Approximate values from a learned model for known or invented materials (not first-principles results)

When orthorhombic InZn2Sc6 (space group Immm) is calculated with ML-DFT (r2SCAN), the interband part of Im ε(ω) at a photon energy of 0.75 eV is 50.3.
We ran ML-DFT (r2SCAN) on ZrTiAl (space group P63/mmc) and found that its interband part of Im ε(ω) at a photon energy of 0.75 eV is 25.5.